The ML-estimated static relative permittivity of Nb3N5 is usually quoted as 46.9.
Datasheet — Ba₀.₁₃K₀.₈₇SbO₃
ML-estimated static dielectric constant ........ 10
LaSr₂NbO₆ / ML-estimated static relative permittivity / 44